Estimated by a model fitted to DFT

- 4H-SiC, Bi_C-P_Si: estimated HSE06 hybrid DFT (remark: shallow levels aren't counted) ε(2+/0) − Ev 1.89 eV
- β-Ga₂O₃, Fe_Ga-Si_Ga: ML-estimated HSE06 hybrid DFT binding energy of the complex (positive if bound) for (Fe_Ga-Si_Ga)× formed from Fe_Ga′ + Si_Ga• 0.47 eV
- wurtzite AlN, Hᵢ-Nᵢ: ML-predicted HSE06 hybrid DFT (remark: shallow levels aren't counted) ε(2-/4-) − Ev 5.58 eV
- θ-Al2O3 (space group C2/m), P on Al's site next to W on Al's site: surrogate HSE06 hybrid DFT (remark: shallow levels aren't counted) ε(5+/4+) − Ev 0.97 eV
- HfO₂ (space group Pca2₁), V_Hf-mediated Re_Hf diffusion, polar orthorhombic, q=-3: surrogate r2SCAN meta-GGA migration barrier 3.11 eV
- zinc-blende GaAs (space group F4̄3m), Hᵢ-Oᵢ: surrogate HSE06 hybrid DFT binding energy of the complex (positive if bound) for p-type limit, EF = Ev 0.46 eV
- β-Si₃N₄, Mg_Si-Mn_Si: estimated HSE06 hybrid DFT (remark: shallow levels aren't counted) ε(3-/4-) − Ev 4.32 eV
- bixbyite In₂O₃ (space group Ia3̄), Ca_In-Oᵢ: estimated HSE06 hybrid DFT binding energy of the complex (positive if bound) for (Ca_In-Oᵢ)•• formed from Ca_In× + Oᵢ•• 1.25 eV
- wurtzite GaN, S_N-Niᵢ: ML-predicted HSE06 hybrid DFT (remark: shallow levels aren't counted) ε(2+/+) − Ev 1.21 eV
- quartz (SiO₂) (space group P3₂21), pair made of an interstitial lithium atom and an interstitial vanadium atom: ML-HSE06 hybrid DFT (remark: shallow levels aren't counted) ε(0/-) − Ev 7.67 eV
- monoclinic ZrO₂, Cᵢ-Fᵢ: ML-estimated HSE06 hybrid DFT (remark: shallow levels aren't counted) ε(0/-) − Ev 3.32 eV
- HfSiO₄ (space group I4₁/amd), interstitial phosphorus diffusion, zircon-type, q=+1: surrogate r2SCAN meta-GGA migration barrier 1.11 eV
- zinc-blende InP (space group F4̄3m), Fe_In-Mg_In: estimated HSE06 hybrid DFT (remark: shallow levels aren't counted) ε(-/2-) − Ev 1.03 eV
- cubic Y₂O₃ (space group Ia3̄), Zn_Y-Zn_Y: ML-predicted HSE06 hybrid DFT (remark: shallow levels aren't counted) ε(-/2-) − Ev 1.59 eV
- diamond cubic Si, C_Si-Cu_Si: estimated HSE06 hybrid DFT binding energy of the complex (positive if bound) for (C_Si-Cu_Si)′′ formed from C_Si× + Cu_Si′′ 0.56 eV